Surrogate-model predictions

crystal	symmetry	system	theory	remark	result
rutile SnO2	P42/mnm	W on Sn's site next to interstitial Be	ML-predicted HSE06	shallow levels aren't counted	transition level above valence band (+3/+2) 1.76 eV
beta-SiC	-	(Ge_Si + Sc_C) complex	ML-predicted HSE06	shallow levels aren't counted	transition level above valence band (+1/0) 1.17 eV
diamond cubic Si	Fd-3m	O on Si's site next to interstitial Ni	ML-predicted HSE06	shallow levels aren't counted	transition level above valence band (+1/0) 0.33 eV
monoclinic HfO2	No. 14	(Se_O + N_i) complex	ML-predicted HSE06	shallow levels aren't counted	transition level above valence band (+2/+1) 1.82 eV
β-Ga2O3	C2/m	Al on Ga's site next to Nb on Ga's site	surrogate HSE06	shallow levels aren't counted	transition level above valence band (+1/0) 3.61 eV
diamond-cubic Ge	-	(Sb_Ge + K_i) complex	surrogate HSE06	shallow levels aren't counted	transition level above valence band (+2/0) 0.66 eV
h-BN	P63/mmc	Cu on B's site next to N on B's site	surrogate HSE06	shallow levels aren't counted	transition level above valence band (-1/-2) 4.23 eV